A fitted model's guesses for materials that may not exist (not calculations).

| crystal | symmetry | case | method | remark | result |
|---|---|---|---|---|---|
| Ni(001)/MgGa₂O₄(001) stack | - | - | ML-r²SCAN+rVV10 | this method failed a lab check | work of separation 1.31 J/m² |
| Ga₄GeO₈(001) (C2/m)/GaN(100) (F4̄3m) | - | - | ML-r²SCAN+rVV10 with HSE06 band edges | - | valence offset (film less substrate) -1.33 eV |
| CeNi₂Sb₂ | No. 129 | pair of Ni_Sb and Sb_Ni antisite defects, charge: 0 | ML-DFT (r2SCAN) | - | energy to exchange two nearby atoms 2.68 eV |
| ordered MgZnNI₀.₅Cl₀.₅ | No. 2 | - | ML-r²SCAN+rVV10 | - | bulk modulus 53 GPa |
| SrSbS₂F(101̄) | No. 2 | - | ML-DFT (r2SCAN) | - | surface energy 0.28 J/m² |
| Ba₈Mg₂Ni₂Ge₅Pb | No. 156 | - | ML-DFT (r2SCAN) | - | predicted band gap 0.00 eV |
| IrC | No. 109 | - | ML-DFT (r2SCAN) | - | bulk modulus 336 GPa |
| Pm-3m CoGa(110) on Fm-3m PbPo(110) | - | - | ML-r²SCAN+rVV10 with HSE06 band edges | this method failed a lab check | electron barrier -0.36 eV |
| Al₀.₆₅Si₀.₃₅O₁.₄₁N₀.₁₇ glass | - | - | an ML model of a learned potential | - | density 2.74 g/cm³ |
| bilayer CoCrSe5 | - | - | ML-r²SCAN+rVV10 | this method failed a lab check | work of separation 0.490 J/m² |
| Nb₇VN₁₂ | No. 6 | neutral N vacancy, N-rich | ML-DFT (r2SCAN) | - | formation energy 0.35 eV |
| CoPt on c-BN(110) | - | - | ML-r²SCAN with HSE06 band edges | this method failed a lab check | electron barrier 3.09 eV |
| NaFe₂RuS₅O₇ | No. 129 | - | ML-r²SCAN+rVV10 | - | formation energy -1.16 eV per atom |
| RhS₄ | No. 14 | - | ML-r²SCAN+rVV10 | - | plasma frequency 2.42 eV |
| ordered Mg₀.₅Cd₀.₅PS₃ | No. 5 | - | ML-r²SCAN+rVV10 | - | electron effective mass 0.45 electron masses |
| P63/mmc Ti3Al(0001) on R-3c Al2O3(0001) | - | - | ML-r²SCAN+rVV10 with HSE06 band edges | this method failed a lab check | electron barrier 3.60 eV |